A fitted model's guesses for real and hypothetical materials.

With ML-r2SCAN with HSE06 band edges, we obtain for the TiSe/Ge(100) contact (remark: this method failed a lab check) a Schottky barrier height for electrons of 0.7 eV. Calculations on Ca₂IrPtGa₄ (Amm2) with ML-r2SCAN yield a shear modulus G of 35 GPa.